Machine-learning estimates, not calculations

2H-MoS2, single Mg atom replacing Mo next to the O_S substitutional defect by ML-estimated HSE06 (remark: shallow levels aren't counted) → distance of the -2/-3 level below the conduction band 0.3 eV
m-ZrO2, Ga at a site normally held by Zr paired with a vacancy left by a missing Zr atom at nearest-neighbour distance by ML-HSE06 (remark: shallow levels aren't counted) → charge transition level (0/-1) below the conduction band minimum 4.07 eV
monoclinic HfO2 (P21/c), C on O's site next to interstitial K by estimated HSE06 (remark: shallow levels aren't counted) → CBM-referenced depth of ε(+4/+2) 3.08 eV
sinoite (Si2N2O), P substituting for N next to Se at a N site by ML-predicted HSE06 (remark: shallow levels aren't counted) → +1/-1 thermodynamic level below the CBM 1.86 eV